ML-r2SCAN+rVV10 gives hexagonal Zr(0001)/rhombohedral Bi2Se3(0001) (remark: this method failed a lab check) a work of separation of 2.68 J m-2.
ML-DFT-r2SCAN gives dilute-limit As incorporation in Au (gold) in Fm-3m a heat of solution with respect to the pure elemental solute of 0.94 eV.
ML-r2SCAN with HSE06's shift predicts that amorphous Hf96La4 oxide (remark: a learned potential made the glass; this method failed a lab check) has an estimated Tauc gap energy ET of 5.48 eV.
ML-r2SCAN+rVV10 gives a (100) slab of Cs2Te (cesium telluride) in Pnma a valence band maximum below the vacuum level of 2.58 eV.
ML-r2SCAN+rVV10 gives amorphous Hf64Zr23Si13 oxide (remark: a learned potential made the glass) a Young's modulus (Y) of 136 GPa.
ML-r2SCAN+rVV10 with HSE06 band edges gives cubic ZrO2(110) covered by tetragonal Ga2AsP(100) [zincblende (110)] an Ev(film) - Ev(substrate) of 3.29 eV.
an ML model of a dielectric-dependent hybrid + SOC predicts that β-Al0.75In0.5Ga0.75O3/β-Al0.25Ga1.75O3 on β-AlGaO3(−201) (remark: this method failed a lab check) has an Ev(first layer) - Ev(second layer) of 0.39 eV.
ML-r2SCAN with HSE06 band edges gives a TiIr/Si(111) Schottky contact, with Be segregated at the interface (remark: this method failed a lab check) a φBn of 0.46 eV.